Estimates for ideal, clean interfaces

[ML-predicted r²SCAN+rVV10] I4/mmm Ba2SnO4(001) on I-42m Cu2CdGeSe4(001): work of separation = 0.7 J/m2
[ML-predicted r²SCAN+rVV10] B27-TiB(210) on tetragonal Ni3P(100): work of separation = 4.4 J/m2
[ML-predicted r²SCAN+rVV10] rhombohedral Ca2PI(0001) on rhombohedral TlBiS2(01-12): work of separation = 0.84 J/m2
[ML-predicted r²SCAN+rVV10] antifluorite Ir2P(110) on FeB-type ZrGe(001): work of separation = 3.18 J/m2
[ML-predicted r²SCAN+rVV10] Ga(010)/TaN-ended TaN(10−11) (tungsten carbide structure) stack (remark: this method has passed no lab check, and failed one on pairs that react): work of separation = 2.36 J/m2
[ML-predicted r²SCAN+rVV10] Fm-3m Cu(100) on Fm-3m Na2Te(110) (remark: this method failed a lab check: work of separation): work of separation = 0.99 J/m2
[ML-predicted r²SCAN+rVV10] hexagonal Hf3Al3C5(0001) on bcc Li(111): work of separation = 1.69 J/m2
[ML-predicted r²SCAN+rVV10] C15 HfMo2(111) on rhombohedral FeBO3(0001) (remark: this method failed a lab check: work of separation): work of separation = 3 J/m2
[ML-predicted r²SCAN+rVV10] orthorhombic W2C(010) on AlB2-type YSi2(10-11): work of separation = 3.59 J/m2
[ML-predicted r²SCAN+rVV10] Pm-3m AuZn(110) on P-62m CaP(10-10) (remark: this method failed a lab check: work of separation): work of separation = 1.83 J/m2
[ML-predicted r²SCAN+rVV10] I41/amd Sn(100) on Pm-3m LuPd(110): work of separation = 2 J/m2
[ML-predicted r²SCAN+rVV10] cubic TaC(100) on tetragonal CoPt(001): work of separation = 3.51 J/m2